Estimates, from a fitted model

# ML-estimated volume per atom [Å³]; ML-estimated Debye θ [kelvin]
Rb2NaPO4 [P2_1/m, monoclinic] is 16.2, 310
TbGa2Si2 is 19.7, 340
Ba2Ca3(SO)2 is 23, 300
CsRhCO4 is 15.5, 280
BaBi2WO7 [P2_1/c, monoclinic] is 15.0, 270
Tl2CuH4 [Pnma] is 14.5, 150
Ba6Sm2Zr3Ti4O23 is 13.9, 450
SiTe6 is 33, 140
Mn3Ti3O is 12.9, 460
C17H10F2S is 10.6, 270
LiRu2Pd2C4O24F2 is 15.8, 240
AlYbGe2O7 is 12.0, 490
Ba2Sb2Cd3O2 [P2_1/c, monoclinic] is 24, 200
BaSi2Br2O10 is 15.0, 340
Ni2SO3F2 is 11.5, 430
Rb2NaCoO4 is 17.7, 250